Estimates, from a fitted model

The ML-estimated linear expansion coefficient of Ca5O2(PO4)2 is close to 7.0 10⁻⁶/K.

The ML-estimated linear expansion coefficient of Ba0.97Ge0.03Te is close to 15.4 10⁻⁶/K.

The ML-estimated linear expansion coefficient of RuIrMnGa is close to 8.2 10⁻⁶/K.